ordered MgTe0.75S0.25 (Pmn21), Mg-site Li (Li(Mg)) by ML-r2SCAN+rVV10 with HSE06 band edges (remark: further charges may be stable) → (0/-1) CTL above the VBM 0.86 eV
Bi2AgSe3Cl (P21/m), Bi-site vanadium by ML-HSE06 (remark: further charges may be stable) → (0/-1) CTL above the VBM 0.59 eV
Ag4In3Zn6HoSe12S2 (P-1), In monovacancy (V(In)) by ML-r2SCAN+rVV10 with HSE06 band edges (remark: further charges may be stable; 4f levels left out) → (0/-1) CTL above the VBM 0.54 eV
K3SbO4 (P2/c), K on Sb's site by ML-r2SCAN with HSE06 band edges (remark: further charges may be stable) → (0/-1) CTL above the VBM 1.48 eV
cobalt triarsenide (Im-3), As-site Ge (Ge(As)) by ML-HSE06 (remark: further charges may be stable) → (0/-1) CTL above the VBM 0.01 eV
beta-barium orthotitanate, Ba-site Y (Y(Ba)) by ML-r2SCAN with HSE06 band edges (remark: further charges may be stable) → (0/-1) CTL above the VBM 5.26 eV
B3 magnesium sulfide, S-site C (C(S)) by ML-HSE06 (remark: further charges may be stable) → (0/-1) CTL above the VBM 2.56 eV
magnesium metagermanate (Cmcm), O-site Cl (Cl(O)) by ML-HSE06 (remark: further charges may be stable) → (0/-1) CTL above the VBM 4.65 eV